- trigonal Ti₂CsSbO₆ (P3̄, no. 147): ML-r2SCAN meta-GGA formation enthalpy -2.68 eV atom⁻¹
- monoclinic HfO₂(111̄) covered by orthorhombic NiGe(001): ML-r2SCAN+rVV10 (remark: this method failed a lab check) work of separation (WoS) 1.02 J/m2
- monoclinic lithium phosphide (Li₂P₃) (C2/m, no. 12), interstitial hydrogen (Hᵢ), at the allowed chemical potentials that minimize its formation energy: ML-r2SCAN with HSE06 band edges (remark: further charges may be stable) defect formation energy E^f for a mid-gap Fermi level 1.34 eV
- fcc Cu(100) on a rhombohedral MgCN₂(011̄2) substrate: ML-r2SCAN+rVV10 with HSE06 band edges (remark: this method failed a lab check) n-SBH 2.41 eV